CoNi5Zn4 (P4/mmm)
functional: ML-r2SCAN
bulk modulus: 176 GPa

rhombohedral RbDyS2 (No. 166), Ta atom occupying a Dy lattice site, in the growth that favours it most
functional: ML-r2SCAN+rVV10 with HSE06 band edges
remark: further charges may be stable
formation energy with Fermi level in mid gap: 0.46 eV

tetragonal Rh2InP2 (No. 139)
functional: ML-r2SCAN+rVV10
bulk modulus: 104 GPa

tetragonal ordered Hg0.5Zn0.5S (No. 115), Tb atom occupying a Hg lattice site
functional: ML-r2SCAN with HSE06 band edges
remark: further charges may be stable; 4f levels left out
transition level above valence band (+1/0): 1.52 eV

C16H20N4O4 (I-4), (210) surface
functional: ML-r2SCAN
ionization potential: 6.03 eV

amorphous Al36Ge33La31 oxide
functional: ML-r2SCAN
remark: a learned potential made the glass
formation energy: -2.98 eV/atom

monoclinic ZrC2O4·2H2O (No. 14)
functional: ML-r2SCAN+rVV10
remark: without LO-TO splitting
top optical phonon: 3603 cm⁻¹

rhombohedral CaTi4S8(01-12) surface (No. 166)
functional: ML-r2SCAN
work function: 5.01 eV

Ga(010) on olivine-type BeAl2O4(100)
functional: ML-r2SCAN+rVV10
remark: this method failed a lab check
work of separation: 1.37 J/m²

cubic Nb6PdCu(100) surface (No. 200)
functional: ML-r2SCAN
surface energy: 2.39 J/m²

monoclinic Ca3F7(001) surface (No. 12)
functional: ML-r2SCAN
surface energy: 0.44 J/m²

orthorhombic Ge2MoO6 (No. 60)
functional: ML-r2SCAN
bulk modulus: 255 GPa

Al (Fm-3m), dilute Sc solute
functional: ML-r2SCAN
heat of solution from its element: -1.22 eV

SrAgP (P63/mmc), S on P's site
functional: ML-r2SCAN with HSE06 band edges
remark: further charges may be stable
transition level above valence band (+1/0): 0.88 eV

BaB4O7 (Pmn21)
functional: ML-HSE06 with spin-orbit coupling where it matters, over all directions
mean electron mass: 1.41 electron masses

monoclinic LaBeThN3 (No. 11)
functional: ML-HSE06
predicted band gap: 1.37 eV

orthorhombic BaCu2HfSe4 (No. 23)
functional: ML-HSE06
predicted band gap: 1.86 eV

single-layer Bi2Se3/Cu(100) interface
functional: ML-r2SCAN+rVV10
unrelaxed work of separation: 1.52 J/m²

Cs2MnS2 (Ibam), (010) surface, from the bulk band edges
functional: ML-HSE06
ionization potential: 3.32 eV

Zr4GaC2 (Cmcm), (011) surface
functional: ML-r2SCAN
surface energy: 2.04 J/m²

tetragonal Se5Zn2Pt (No. 139)
functional: ML-r2SCAN
plasma frequency: 2.84 eV

hexagonal AlAs (aluminum arsenide) (No. 186), H at an interstitial site
functional: an ML model of the study of a defect (r2SCAN, against HSE06's band edges)
remark: further charges may be stable
defect's formation energy in mid-gap, under the growth that favours it: 1.92 eV

a-Zn0.44Al0.37Sn0.14W0.05O1.425
functional: ML-r2SCAN+rVV10
remark: a learned potential made the glass
density: 5.05 g/cm³

film of TiO2(110) (P42/mnm) on Li2S(110)
functional: ML-r2SCAN+rVV10 with HSE06 band edges
valence offset (film less substrate): -1.58 eV

amorphous C74Si21N5 at 2.156 g/cm³
functional: ML-r2SCAN+rVV10
remark: a learned potential made the glass
formation energy: 0.47 eV/atom

trigonal ScIn6NiGe4 (No. 156)
functional: ML-r2SCAN, quasi-harmonic to first order
mean linear thermal expansion at 300 K by r2SCAN: 14.0 10⁻⁶/K

La0.5Y0.5ScO3/SrSnO3 on PbTiO3(001)
functional: an ML model of a dielectric-dependent hybrid+SOC
remark: this method failed a lab check
hole barrier from the first layer into the second: 0.82 eV

Pd(001) on rock salt-type CaO(110)
functional: ML-r2SCAN+rVV10 with HSE06 band edges
electron barrier: 2.76 eV

film of MgI2(0001) on Sm2O2Se(01-11)
functional: ML-r2SCAN+rVV10 with HSE06 band edges
remark: 4f levels left out
valence offset (film less substrate): -1.79 eV

film of GaAs(100) on ScAlN2(010) [wurtzite (10-10)]
functional: ML-r2SCAN+rVV10 with HSE06 band edges
valence offset (film less substrate): 2.02 eV

β-AlGaO3/β-Al0.5In0.5GaO3 on β-AlGaO3(−201)
functional: an ML model of a dielectric-dependent hybrid+SOC
remark: this method failed a lab check
electron barrier from the first layer into the second: -0.90 eV

KVO3 (Pm-3m)
functional: ML-r2SCANh
predicted band gap: 1.88 eV